Estimates for ideal, clean interfaces

compound, method, remark, ideal work of separation [J m-2]
TlI(001) (Cmcm) with a GaAs(110) (F-43m) overlayer, surrogate r²SCAN+rVV10, -, 0.4
Ir(100) (Fm-3m) with a TaMoN(001) (P4/nmm) overlayer, surrogate r²SCAN+rVV10, -, 3.3
PaIr3(100) (Pm-3m) with a SrHg(100) (Pm-3m) overlayer, surrogate r²SCAN+rVV10, -, 3.2
MgGeN2(010) (Pna2_1) with a La4Ti3O12(10-14) (R-3) overlayer, surrogate r²SCAN+rVV10, -, 1.7
CaCd2As2(10-11) (P-3m1) with a NiGe(001) (Pnma) overlayer, surrogate r²SCAN+rVV10, this method failed a lab check: work of separation, 1.1
Nb6C5(110) (C2/m) with a TaSe3(10-2) (P2_1/m) overlayer, surrogate r²SCAN+rVV10, -, 2
K(110) in contact with ZrO2-ended cubic perovskite-structured BaZrO3(001), surrogate r²SCAN+rVV10, this method failed a lab check: a work of adhesion's change between two substrates, 0.6
Lu2Si2O7(010) (C2/m) with a Na2Se(110) (Fm-3m) overlayer, surrogate r²SCAN+rVV10, -, 1.2
Im-3m W(100) on Fm-3m YPo(100), surrogate r²SCAN+rVV10, -, 2.6
P4/mmm FeNi(001) on C2/m Al2O3(100), surrogate r²SCAN+rVV10, this method failed a lab check: work of separation, 0.9
TbAsO4(100) (I4_1/amd) with an Ag3PS4(100) (Pmn2_1) overlayer, surrogate r²SCAN+rVV10, -, 0.6
TiAl(101) in contact with orthorhombic perovskite-structured YAlO3(001), surrogate r²SCAN+rVV10, this method failed a lab check: a work of adhesion's change between two substrates, 1.7
Fm-3m Pd(100) on Pnma ScAlO3(100), surrogate r²SCAN+rVV10, this method failed a lab check: work of separation, 1.5
BaAgP(0001) (P6_3/mmc) with a SnSe2(0001) (P-3m1) overlayer, surrogate r²SCAN+rVV10, -, 0.8
Cmcm CsCuO(110) on R-3c CaCO3(10-11), surrogate r²SCAN+rVV10, -, 0.7
Pt2Ge(11-21) (P-62m) with a RuO2(100) (P4_2/mnm) overlayer, surrogate r²SCAN+rVV10, -, 1.6
Cu2SnTe3(101) (Imm2) with a LuRh2(100) (Fd-3m) overlayer, surrogate r²SCAN+rVV10, -, 2.5
CuPd(110) in contact with Co2Si-structured Ni2Si(101), surrogate r²SCAN+rVV10, "this method has passed no lab check, and failed one on pairs that react", 3.8
P63/mmc Ti2GaC(0001) on I-42d CuGaS2(101), surrogate r²SCAN+rVV10, this method failed a lab check: work of separation, 3.3
YPO4(100) (I4_1/amd) with a Mo2GaC(0001) (P6_3/mmc) overlayer, surrogate r²SCAN+rVV10, this method failed a lab check: work of separation, 1.2
Ge(111) (Fd-3m) with an Ir(111) (Fm-3m) overlayer, surrogate r²SCAN+rVV10, this method failed a lab check: work of separation, 3
W(110) on PdCoO2(01−12) (delafossite structure), surrogate r²SCAN+rVV10, "this method has passed no lab check, and failed one on pairs that react", 3.6
Fm-3m Cu(110) on P-3m1 Ta2C(01-11), surrogate r²SCAN+rVV10, -, 3.3
Re(10-10) (P6_3/mmc) with a Mo2N(101) (I4_1/amd) overlayer, surrogate r²SCAN+rVV10, -, 6.3